Compound  Theory  Remark  Result
InAlP (In content 93.75%)/In₀.₁₈₇₅Al₀.₇₅Ga₀.₀₆₂₅As₀.₆₈₇₅Sb₀.₃₁₂₅ heterostructure grown on GaAs(001)  ML-HSE06+SOC  this method failed a lab check  E_c(In₀.₁₈₇₅Al₀.₇₅Ga₀.₀₆₂₅As₀.₆₈₇₅Sb₀.₃₁₂₅) - E_c(In₀.₉₃₇₅Al₀.₀₆₂₅P) 0.24 eV
AlAsSb (Sb content 87.5%)/In₀.₂₅Ga₀.₇₅As₀.₈₁₂₅Sb₀.₁₈₇₅ heterostructure grown on GaSb(001)  ML-HSE06+SOC  this method failed a lab check  E_c(In₀.₂₅Ga₀.₇₅As₀.₈₁₂₅Sb₀.₁₈₇₅) - E_c(AlAs₀.₁₂₅Sb₀.₈₇₅) -1.18 eV
AlGaSb (Al content 37.5%)/InGaSb (In content 25%) heterostructure grown on GaSb(001)  ML-HSE06+SOC  this method failed a lab check  E_c(In₀.₂₅Ga₀.₇₅Sb) - E_c(Al₀.₃₇₅Ga₀.₆₂₅Sb) -0.43 eV
ZnSTe (Te content 31.25%)/AlP heterostructure grown on Ge(110)  ML-HSE06+SOC  this method failed a lab check  E_c(AlP) - E_c(ZnS₀.₆₈₇₅Te₀.₃₁₂₅) -0.10 eV
AlP0.875Sb0.125/In0.0625Al0.9375As on InP(001)  ML-HSE06+SOC  this method failed a lab check  E_c(In₀.₀₆₂₅Al₀.₉₃₇₅As) - E_c(AlP₀.₈₇₅Sb₀.₁₂₅) 0.40 eV
ZnSe/Zn0.625Cd0.375S0.5Se0.5 on AlP(001)  ML-HSE06+SOC  this method failed a lab check  E_c(Zn₀.₆₂₅Cd₀.₃₇₅S₀.₅Se₀.₅) - E_c(ZnSe) -0.38 eV
AlGaN (Al content 56.25%)/InGaN (In content 25%) heterostructure grown on Al₀.₃₇₅Ga₀.₆₂₅N(0001)  ML-HSE06+SOC  this method failed a lab check  E_c(In₀.₂₅Ga₀.₇₅N) - E_c(Al₀.₅₆₂₅Ga₀.₄₃₇₅N) -1.36 eV
GaAsP (P content 12.5%)/In₀.₂₅Al₀.₇₅As₀.₈₇₅Sb₀.₁₂₅ heterostructure grown on GaAs(001)  ML-HSE06+SOC  this method failed a lab check  E_c(In₀.₂₅Al₀.₇₅As₀.₈₇₅Sb₀.₁₂₅) - E_c(GaAs₀.₈₇₅P₀.₁₂₅) 0.05 eV
InAlAs (In content 18.75%)/AlGaSb (Al content 12.5%) heterostructure grown on GaAs(110)  ML-HSE06+SOC  this method failed a lab check  E_c(Al₀.₁₂₅Ga₀.₈₇₅Sb) - E_c(In₀.₁₈₇₅Al₀.₈₁₂₅As) -0.07 eV
InAlN (In content 25%)/In₀.₃₁₂₅Al₀.₄₃₇₅Ga₀.₂₅N heterostructure grown on GaN(0001)  ML-HSE06+SOC  this method failed a lab check  E_c(In₀.₃₁₂₅Al₀.₄₃₇₅Ga₀.₂₅N) - E_c(In₀.₂₅Al₀.₇₅N) -0.48 eV
AlP/In₀.₂₅Al₀.₀₆₂₅Ga₀.₆₈₇₅P heterostructure grown on GaP(001)  ML-HSE06+SOC  this method failed a lab check  E_c(In₀.₂₅Al₀.₀₆₂₅Ga₀.₆₈₇₅P) - E_c(AlP) 0.49 eV
InGaSb (In content 25%)/InAlAs (In content 31.25%) heterostructure grown on InP(001)  ML-HSE06+SOC  this method failed a lab check  E_c(In₀.₃₁₂₅Al₀.₆₈₇₅As) - E_c(In₀.₂₅Ga₀.₇₅Sb) 0.06 eV
In0.5625Al0.4375Sb/GaSb on InAs(001)  ML-HSE06+SOC  this method failed a lab check  E_c(GaSb) - E_c(In₀.₅₆₂₅Al₀.₄₃₇₅Sb) -0.27 eV
AlGaSb (Al content 12.5%)/AlSb heterostructure grown on InP(001)  ML-HSE06+SOC  this method failed a lab check  E_c(AlSb) - E_c(Al₀.₁₂₅Ga₀.₈₇₅Sb) -0.09 eV
Al₀.₈₇₅Ga₀.₁₂₅As₀.₀₆₂₅Sb₀.₉₃₇₅/GaAsSb (Sb content 93.75%) heterostructure grown on AlP₀.₇₅Sb₀.₂₅(001)  ML-HSE06+SOC  this method failed a lab check  E_c(GaAs₀.₀₆₂₅Sb₀.₉₃₇₅) - E_c(Al₀.₈₇₅Ga₀.₁₂₅As₀.₀₆₂₅Sb₀.₉₃₇₅) 0.21 eV
Al₀.₆₂₅Ga₀.₃₇₅As₀.₈₇₅Sb₀.₁₂₅/Ge heterostructure grown on Si(001)  ML-HSE06+SOC  this method failed a lab check  E_c(Ge) - E_c(Al₀.₆₂₅Ga₀.₃₇₅As₀.₈₇₅Sb₀.₁₂₅) 0.12 eV
In0.0625Ga0.9375As/Hg0.0625Zn0.9375Se0.9375Te0.0625 on GaAs(110)  ML-HSE06+SOC  this method failed a lab check  E_c(Hg₀.₀₆₂₅Zn₀.₉₃₇₅Se₀.₉₃₇₅Te₀.₀₆₂₅) - E_c(In₀.₀₆₂₅Ga₀.₉₃₇₅As) 0.05 eV
InAlAs (In content 43.75%)/HgMgSe (Hg content 50%) heterostructure grown on InP(001)  ML-HSE06+SOC  this method failed a lab check  E_c(Hg₀.₅Mg₀.₅Se) - E_c(In₀.₄₃₇₅Al₀.₅₆₂₅As) -0.74 eV
In₀.₀₆₂₅Ga₀.₉₃₇₅As₀.₈₁₂₅Sb₀.₁₈₇₅/In₀.₅Al₀.₃₁₂₅Ga₀.₁₈₇₅As heterostructure grown on GaSb(001)  ML-HSE06+SOC  this method failed a lab check  E_c(In₀.₅Al₀.₃₁₂₅Ga₀.₁₈₇₅As) - E_c(In₀.₀₆₂₅Ga₀.₉₃₇₅As₀.₈₁₂₅Sb₀.₁₈₇₅) 0.20 eV
InAsSb (Sb content 25%)/In₀.₁₈₇₅Al₀.₈₁₂₅As₀.₁₈₇₅Sb₀.₈₁₂₅ heterostructure grown on GaAs₀.₁₈₇₅Sb₀.₈₁₂₅(001)  ML-HSE06+SOC  this method failed a lab check  E_c(In₀.₁₈₇₅Al₀.₈₁₂₅As₀.₁₈₇₅Sb₀.₈₁₂₅) - E_c(InAs₀.₇₅Sb₀.₂₅) 1.22 eV
InAs/In₀.₆₂₅Al₀.₀₆₂₅Ga₀.₃₁₂₅As heterostructure grown on In₀.₃₇₅Al₀.₆₂₅As(001)  ML-HSE06+SOC  this method failed a lab check  E_c(In₀.₆₂₅Al₀.₀₆₂₅Ga₀.₃₁₂₅As) - E_c(InAs) 0.17 eV
Al₀.₃₁₂₅Ga₀.₆₈₇₅As₀.₃₇₅Sb₀.₆₂₅/InAsP (P content 37.5%) heterostructure grown on In₀.₈₇₅Al₀.₁₂₅As(001)  ML-HSE06+SOC  this method failed a lab check  E_c(InAs₀.₆₂₅P₀.₃₇₅) - E_c(Al₀.₃₁₂₅Ga₀.₆₈₇₅As₀.₃₇₅Sb₀.₆₂₅) -0.69 eV
GaAsSb (Sb content 93.75%)/Al₀.₅Ga₀.₅As₀.₂₅Sb₀.₇₅ heterostructure grown on InP(001)  ML-HSE06+SOC  this method failed a lab check  E_c(Al₀.₅Ga₀.₅As₀.₂₅Sb₀.₇₅) - E_c(GaAs₀.₀₆₂₅Sb₀.₉₃₇₅) 0.14 eV
InAs/Al₀.₂₅Ga₀.₇₅As₀.₅Sb₀.₅ heterostructure grown on In₀.₈₁Al₀.₁₉As(001)  ML-HSE06+SOC  this method failed a lab check  E_c(Al₀.₂₅Ga₀.₇₅As₀.₅Sb₀.₅) - E_c(InAs) 0.76 eV